{"formula": "Nb2Li7O8", "sg": "P-1, triclinic", "xc": "ML-r2SCAN", "G [GPa]": 66}
{"formula": "WMn2Te6", "sg": "C2/m, monoclinic", "xc": "ML-r2SCAN+rVV10", "G [GPa]": 16}
{"formula": "SrMgO2", "sg": "P3121", "xc": "ML-r2SCAN+rVV10", "G [GPa]": 43}
{"formula": "Cu2C3Br3", "sg": "P-1, triclinic", "xc": "ML-r2SCAN", "G [GPa]": 15}